Machine-learning estimates, not calculations

α-quartz SiO2, C_Si-Fe_Si complex
functional: ML-predicted HSE06
energy released by the reaction C_Si(0) + Fe_Si(-1) + e⁻ → C_Si–Fe_Si(-2): 0.66 eV